Surrogate-model predictions for known or invented materials

Crystal & Functional & Remark & Result \\
\hline
PbTiO3–YScO3 heterointerface, coherently strained to (001)-oriented KTaO3 & an ML model of a dielectric-dependent hybrid + spin-orbit coupling & this method failed a lab check & conduction-band offset (YScO3 minus PbTiO3) 3.18 eV \\
CaSnO3–LaSc0.75Lu0.25O3 heterointerface, coherently strained to (001)-oriented BiLuO3 & an ML model of a dielectric-dependent hybrid + spin-orbit coupling & this method failed a lab check & conduction-band offset (LaSc0.75Lu0.25O3 minus CaSnO3) 2.65 eV \\